Ni2In3(01-11) (P-3m1)/BaSnO3(100) (Pm-3m) by ML-r2SCAN+rVV10 with HSE06 band edges (remark: this method failed a lab check) => Ec − EF at the interface -0.27 eV
hexagonal Hf2 N4 Y1 Zr1 (#194) by ML-r2SCAN meta-GGA => predicted energy band gap 0.00 eV
SrIn4O8 (C2/m) by ML-r2SCAN+U => predicted energy band gap 1.93 eV
Ba0.5Sr0.5Zr0.25Hf0.75O3/SrZrO3 on BiScO3(001) by an ML model of a dielectric-dependent hybrid + SOC (remark: this method failed a lab check) => valence band offset Ev(Ba0.5Sr0.5Zr0.25Hf0.75O3) − Ev(SrZrO3) 0.02 eV
interface of PbZrxTi1−xO3 (x = 0.75) with Sr0.5Pb0.5Hf0.75Ti0.25O3 grown on BaSnO3(001) by an ML model of a dielectric-dependent hybrid + SOC (remark: this method failed a lab check) => conduction band offset Ec(Sr0.5Pb0.5Hf0.75Ti0.25O3) − Ec(PbZr0.75Ti0.25O3) 0.31 eV
tetragonal Mg2 Sm1 Zr2 (#139) by ML-r2SCAN meta-GGA => formation enthalpy 0.00 eV/atom
Ba5AlTa5 (C2/m) by ML-r2SCAN+rVV10 => formation enthalpy 0.11 eV/atom
Ir(111) on B2O3(01−11) (trigonal boria structure) by ML-r2SCAN+rVV10 with HSE06 band edges => Ec − EF at the interface 4.02 eV
GeF2(101) (P2_12_12_1)/BaCu4S3(010) (Cmcm), fit 2 by ML-r2SCAN+rVV10 with HSE06 band edges => valence band offset Ev(GeF2) − Ev(BaCu4S3) -2.90 eV
tetragonal B2 Ga1 Mo2 (#119), neutral Ga vacancy defect, at the Ga-rich extreme by ML-r2SCAN meta-GGA => formation energy 0.16 eV
orthorhombic C1 Fe1 O4 Tl1 (#61) by ML-r2SCAN+rVV10 => modulus of rigidity (G) 23.8 GPa
LaGaO3/BaZrO3 on PbHf0.75Sn0.25O3(001) by an ML model of a dielectric-dependent hybrid + SOC (remark: this method failed a lab check) => valence band offset Ev(LaGaO3) − Ev(BaZrO3) 0.37 eV
Al, single uranium impurity atom by ML-r2SCAN meta-GGA => solution energy referenced to the solute's elemental chemical potential 0.34 eV
RhTe2/6H-SiC(000-1) interface by ML-r2SCAN with HSE06 band edges (remark: this method failed a lab check) => Ec − EF at the interface 1.32 eV
P63/mmc Ta4AlC3(0001) on P63/mmc BaAgP(0001) by ML-r2SCAN+rVV10 with HSE06 band edges (remark: this method failed a lab check) => Ec − EF at the interface 0.97 eV
amorphous Si65B28Ta7 oxynitride with 59% N by ML-r2SCAN with HSE06's shift (remark: a learned potential made the glass; this method failed a lab check) => predicted optical gap E_opt from Tauc extrapolation 3.93 eV
amorphous Y2O3-HfO2-SiO2 (28.6 mol% SiO2 and 24.2 mol% Y2O3, balance HfO2) by ML-r2SCAN with HSE06's shift (remark: a learned potential made the glass; this method failed a lab check) => predicted optical gap E_opt from Tauc extrapolation 5.78 eV
K2O(111) (Fm-3m)/RbLaO2(10-14) (R-3m), fit 2 by ML-r2SCAN+rVV10 with HSE06 band edges => valence band offset Ev(K2O) − Ev(RbLaO2) 0.97 eV
tetragonal Cu2 P4 Sc2 Si3 Te4 (#81) by ML-HSE06 hybrid DFT => predicted energy band gap 1.07 eV
Ba3W2S9 (R-3c) by ML-r2SCAN meta-GGA => modulus of rigidity (G) 14.6 GPa
amorphous W66Ir29Cu5 by ML-r2SCAN meta-GGA (remark: a learned potential made the glass; the modulus is about 15% above a fully relaxed glass's) => elastic modulus 218 GPa
Pt(111) in contact with TaN(11−20) (ε-TaN structure) by ML-r2SCAN+rVV10 (remark: this method failed a lab check) => interfacial work of separation 2.63 J/m²
orthorhombic Cu4 Mo1 Sr2 Ta7 (#69) by ML-r2SCAN meta-GGA => predicted energy band gap 0.00 eV
Dy2OS2 (Pnma) by ML-r2SCANh => electronic dielectric constant 5.40